Estimated by a model fitted to DFT

| crystal | theory | remark | result |
|---|---|---|---|
| P$\bar{3}$m1 Ta$_{2}$C(0001) deposited on P$\bar{3}$c1 Mg$_{4}$Ta$_{2}$O$_{9}$(0001) | ML-estimated r²SCAN+rVV10 | this method failed a lab check: work of separation | work of separation (WoS) 2.5 J m-2 |
| Fm$\bar{3}$m Cu(100) deposited on C2/c BiVO$_{4}$(110) | ML-estimated r²SCAN+rVV10 | this method failed a lab check: work of separation | work of separation (WoS) 1 J m-2 |
| CaO(001) (rock salt structure) with a La(001) overlayer | ML-estimated r²SCAN+rVV10 | this method failed a lab check: a work of adhesion's change between two substrates | interfacial cleavage energy 0.7 J m-2 |
| Fm$\bar{3}$m Co$_{2}$MnSi(111) deposited on R$\bar{3}$m TlSbTe$_{2}$(0001) | ML-estimated r²SCAN+rVV10 | this method failed a lab check: work of separation | work of separation (WoS) 1.5 J m-2 |
| P6/mmm LaGa$_{2}$(0001) deposited on Pm$\bar{3}$m ScPd$_{3}$(111) | ML-estimated r²SCAN+rVV10 | - | work of separation (WoS) 3.1 J m-2 |
| CaMoO$_{4}$(112) (scheelite structure) with a Ga(010) overlayer | ML-estimated r²SCAN+rVV10 | this method failed a lab check: a work of adhesion's change between two substrates | interfacial cleavage energy 0.6 J m-2 |
| P4bm Ba2TiSi2O8(110) on R-3m B6P(01-12) | ML-estimated r²SCAN+rVV10 | - | work of separation (WoS) 1.8 J m-2 |
| Pm$\bar{3}$m Sc$_{3}$InN(110) deposited on Fd$\bar{3}$m YIr$_{2}$(110) | ML-estimated r²SCAN+rVV10 | - | work of separation (WoS) 3.6 J m-2 |
| Fm$\bar{3}$m ThSe(100) deposited on Fm$\bar{3}$m Ni(110) | ML-estimated r²SCAN+rVV10 | - | work of separation (WoS) 3 J m-2 |
| Fd$\bar{3}$m MgCu$_{2}$(110) deposited on Pm$\bar{3}$m MgAu(100) | ML-estimated r²SCAN+rVV10 | - | work of separation (WoS) 2.6 J m-2 |
| Im$\bar{3}$m K(111) deposited on Pm$\bar{3}$m YZn(111) | ML-estimated r²SCAN+rVV10 | - | work of separation (WoS) 0.9 J m-2 |
| Pm$\bar{3}$m FeCo(110) deposited on P4/n SrBr$_{2}$(001) | ML-estimated r²SCAN+rVV10 | this method failed a lab check: work of separation | work of separation (WoS) 0.7 J m-2 |
| Cmcm TaB(010) deposited on Pnma YF$_{3}$(010) | ML-estimated r²SCAN+rVV10 | this method failed a lab check: work of separation | work of separation (WoS) 1.2 J m-2 |
| P6/mmm YCu$_{5}$(0001) deposited on P$\bar{3}$m1 BaMg$_{2}$Bi$_{2}$(0001) | ML-estimated r²SCAN+rVV10 | this method failed a lab check: work of separation | work of separation (WoS) 2 J m-2 |
| Fm$\bar{3}$m NbC(100) deposited on Fm$\bar{3}$m BaO(100) | ML-estimated r²SCAN+rVV10 | this method failed a lab check: work of separation | work of separation (WoS) 0.6 J m-2 |
| Fm-3m Na2Te(110) on P-4m2 AlInAs2(100) [zincblende (110)] | ML-estimated r²SCAN+rVV10 | - | work of separation (WoS) 0.5 J m-2 |
| P4$_{2}$/mnm MoO$_{2}$(001) deposited on Fm$\bar{3}$m HfC(100) | ML-estimated r²SCAN+rVV10 | - | work of separation (WoS) 1.7 J m-2 |
| P4$_{2}$/mnm CrO$_{2}$(100) deposited on Fd$\bar{3}$m ZrW$_{2}$(111) | ML-estimated r²SCAN+rVV10 | - | work of separation (WoS) 3.8 J m-2 |
| I4/mmm Li$_{2}$CN$_{2}$(101) deposited on Cmc2$_{1}$ Si$_{2}$N$_{2}$O(110) | ML-estimated r²SCAN+rVV10 | - | work of separation (WoS) 1.8 J m-2 |
| P63/mmc Tm(10-11) on I4/mmm SrGa4(112) | ML-estimated r²SCAN+rVV10 | - | work of separation (WoS) 2.3 J m-2 |
| P4$_{2}$/mnm CoGa$_{3}$(111) deposited on F$\bar{4}$3m AlSb(111)B | ML-estimated r²SCAN+rVV10 | this method failed a lab check: work of separation | work of separation (WoS) 1.7 J m-2 |
| Pmc2$_{1}$ ScAlN$_{2}$(010) [wurtzite (10-10)] deposited on I4/m Ba$_{2}$CaWO$_{6}$(112) | ML-estimated r²SCAN+rVV10 | - | work of separation (WoS) 1.9 J m-2 |
| I$\bar{4}$ Ni$_{3}$P(101) deposited on C2/m TaAs$_{2}$(10$\bar{1}$) | ML-estimated r²SCAN+rVV10 | - | work of separation (WoS) 2.3 J m-2 |
| HfSi(210) (FeB structure) with a Ta(110) overlayer | ML-estimated r²SCAN+rVV10 | this method has passed no lab check, and failed one on pairs that react | interfacial cleavage energy 4 J m-2 |
| P6$_{3}$/mmc Ru(0001) deposited on P$\bar{3}$m1 Ac$_{2}$O$_{3}$(0001) | ML-estimated r²SCAN+rVV10 | this method failed a lab check: work of separation | work of separation (WoS) 1.7 J m-2 |
| Ibam V$_{6}$Si$_{5}$(110) deposited on I4$_{1}$/a HfGeO$_{4}$(103) | ML-estimated r²SCAN+rVV10 | this method failed a lab check: work of separation | work of separation (WoS) 2.4 J m-2 |
| I-42d CaGeN2(110) on I41/a CaMoO4(001) | ML-estimated r²SCAN+rVV10 | - | work of separation (WoS) 1 J m-2 |
| P6/mmm YSi$_{2}$(11$\bar{2}$0) deposited on Fm$\bar{3}$m KI(110) | ML-estimated r²SCAN+rVV10 | this method failed a lab check: work of separation | work of separation (WoS) 0.4 J m-2 |
| Fm$\bar{3}$m Cu(100) deposited on Fm$\bar{3}$m Al(111) | ML-estimated r²SCAN+rVV10 | - | work of separation (WoS) 3.2 J m-2 |
| Pm$\bar{3}$m ThRh$_{3}$(100) deposited on Fm$\bar{3}$m YSe(100) | ML-estimated r²SCAN+rVV10 | - | work of separation (WoS) 3.1 J m-2 |
| I4/mmm HfH$_{2}$(112) deposited on I4/mcm V$_{5}$Si$_{3}$(100) | ML-estimated r²SCAN+rVV10 | - | work of separation (WoS) 3.4 J m-2 |
| Pm$\bar{3}$m HoTl(100) deposited on Pm$\bar{3}$m Mg$_{3}$NF$_{3}$(100) | ML-estimated r²SCAN+rVV10 | this method failed a lab check: work of separation | work of separation (WoS) 1.2 J m-2 |